Calculated results with some random noise added

approximate HSE06 gives the Mg_Al-Mg_Al complex in wurtzite AlN [P63mc] a thermodynamic +1/0 level above the valence band of 0.41 eV.
approximate r2SCAN gives S hopping via vacancies in GaP [F-43m] (zinc-blende, on P's site, paired with a vacancy of P, charge +2) (remark: The guest and the vacancy have formal charges of one sign, so they may repel, and be kept together only by the definition) a migration barrier (in all three dimensions) of 2.81 eV.